A fitted model's guesses for materials that may not exist:

| formula | symmetry | theory | remark | result |
|---|---|---|---|---|
| YIn3 on CdS(10-10) | - | ML-r2SCAN | - | specific interfacial energy -0.64 J/m2 |
| VIr on AlP(001) | - | ML-r2SCAN | - | specific interfacial energy 1.08 J/m2 |
| Al0.125Ga0.875As0.5Sb0.5–AlSb heterointerface (substrate: AlSb(001)) | - | ML-HSE06 + spin-orbit coupling | this method failed a lab check | valence band discontinuity ΔEv (positive if higher in the first layer) 0.34 eV |
| Nd2Fe17C3 | No. 166 | ML-r2SCAN | - | ΔHf 0.00 eV atom⁻¹ |
| Cu(111) on BaWO4(001) (scheelite structure) | - | ML-r²SCAN+rVV10 with HSE06 band edges | - | electron Schottky barrier 2.13 eV |
| Tl2Cd3Br8 | No. 12 | ML-r²SCAN+rVV10 | - | valence-band hole effective mass 1.46 m_0 |
| Ca3FeBO6 | No. 139 | ML-r2SCAN | - | bulk modulus B0 136 GPa |
| melt-quenched amorphous Ti0.8Bi0.13Te0.07O1.94 | - | ML-r²SCAN+rVV10 | a learned potential made the glass | formation energy -2.94 eV atom⁻¹ |
| BaRuInGa2 | No. 123 | ML-r2SCAN | - | plasma frequency ωp 2.86 eV |
| In0.375Ga0.625As–AlAs heterointerface (substrate: InAs0.625P0.375(110)) | - | ML-HSE06 + spin-orbit coupling | this method failed a lab check | valence band discontinuity ΔEv (positive if higher in the first layer) 0.42 eV |
| Fm-3m NbN(100) on Amm2 KNbO3(010), fit 3 | - | ML-r²SCAN+rVV10 with HSE06 band edges | this method failed a lab check | electron Schottky barrier -0.17 eV |
| Ag2SeO4(011) deposited on BaZrN2(001) | - | ML-r²SCAN+rVV10 with HSE06 band edges | - | valence band discontinuity ΔEv (positive if higher in the film) -1.65 eV |
| amorphous HfO2 with a crystalline V3NbN4 overlayer | - | ML-r2SCAN | a learned potential made the glass; this method failed a lab check | eWF 3.88 eV |
| W2MoO7 | No. 1 | ML-r²SCAN+U and HSE06 | - | ε_inf 8.4 |
| Ta3Fe8Al | No. 156 | ML-r2SCAN | - | plasma frequency ωp 2.22 eV |
| melt-quenched amorphous Ti0.55Al0.45O1.775 | - | ML-r²SCAN+rVV10 | a learned potential made the glass | density 3.64 g/cm³ |